ML estimates for known or invented materials (not calculations)

tetragonal Ni₉NbZr₂ (P4/mmm) was studied in ML-DFT (r2SCAN), where its interband imaginary permittivity ε″ at 0.5 eV equals 20.2.
Within ML-DFT (r2SCAN), orthorhombic Sn₂In₄La₃Ge₂ (Amm2) is found to have an interband imaginary permittivity ε″ at 0.5 eV of 81.
YHfB4 (P6/mmm) was studied in ML-DFT (r2SCAN), where its interband imaginary permittivity ε″ at 0.5 eV equals 6.7.
AuAgZnGa (F-43m) was studied in ML-DFT (r2SCAN), where its interband imaginary permittivity ε″ at 0.5 eV equals 34.5.
cubic ZnAuCuIr (F-43m) was studied in ML-DFT (r2SCAN), where its interband imaginary permittivity ε″ at 0.5 eV equals 36.2.
Within ML-DFT (r2SCAN), Ir4Ga3Al (P4/mmm) is found to have an interband imaginary permittivity ε″ at 0.5 eV of 30.9.
Within ML-DFT (r2SCAN), rhombohedral Rh₄Pd₂SnSr (R-3m) is found to have an interband imaginary permittivity ε″ at 0.5 eV of 71.
ZnCoRhSnAs (P4/nmm) was studied in ML-DFT (r2SCAN), where its interband imaginary permittivity ε″ at 0.5 eV equals 38.1.
Within ML-DFT (r2SCAN), SiMnZn2 (P4/mmm) is found to have an interband imaginary permittivity ε″ at 0.5 eV of 40.8.
Within ML-r²SCAN+rVV10, monoclinic PtNb₂Se₂S₄ (C2/m) is found to have an interband imaginary permittivity ε″ at 0.5 eV of 6.2.
Within ML-DFT (r2SCAN), monoclinic Al₈Ru₂Ge (C2/m) is found to have an interband imaginary permittivity ε″ at 0.5 eV of 34.3.
Within ML-DFT (r2SCAN), tetragonal Ti₃Si₄Ni₄Ir₄Ru₃ (P4/mmm) is found to have an interband imaginary permittivity ε″ at 0.5 eV of 38.4.